Formula	Symmetry	Theory	Single-crystal elastic constant C44 [GPa]
LaRhIrMg5	#44	ML-DFT (r2SCAN)	24.2
CsScSe2	R-3m	ML-r2SCAN+rVV10	25.9